# Values estimated by a neural network for materials that may not exist

We ran ML-DFT-r2SCAN on tetragonal Ir₄AlGe₃ [P4/mmm, No. 123] and found that its shear modulus is 57 GPa.
When orthorhombic V₂Mo [Fmmm, No. 69] is calculated with ML-DFT-r2SCAN, the shear modulus is 55 GPa.